Estimated by a model fitted to DFT

rhombohedral RbLaSe2(10-14) with a tetragonal CuAu(101) overlayer; estimated r²SCAN+rVV10 (remark: this method failed a lab check: work of separation); work of separation (WoS) 0.93 J/m^2